Estimates, from a fitted model

Table. ML-estimated enthalpy of formation [eV/atom].
BIO [R3m, #160] is -1.42
MnTi is -0.27
HfAl2.13Zn0.87 is -0.44
molybdenum dibromide is -0.74
P4O5 is -1.92
Mn<sub>2</sub>SiW is -0.25
DyTi<sub>4</sub>Pt<sub>8</sub> is -0.97
Ir<sub>3</sub>Au<sub>13</sub> is 0.13
nickel(IV) oxide is -0.77
Ba<sub>6</sub>Se<sub>5</sub> is -2.20
Cu<sub>3</sub>NdSe<sub>4</sub> is -0.80
Fe<sub>4</sub>Ta<sub>3</sub>LuO<sub>13</sub> is -2.58
BiCo is 0.10
Cd<sub>8</sub>Sn<sub>5</sub> is -0.01
Tm2Zr2Fe3Si5B12 is -0.63
BrN is 0.23